1. ReCl4 (rhenium tetrachloride) [P2/c, No. 13]: ML-r2SCAN+rVV10 modulus of rigidity 10 GPa
2. CdZn4Te4S [Imm2, No. 44], germanium on the zinc site (Ge_Zn): ML-r2SCAN+rVV10 with HSE06 band edges (remark: further charges may be stable) charge-state transition level (0/−1) referenced to the VBM 1.8 eV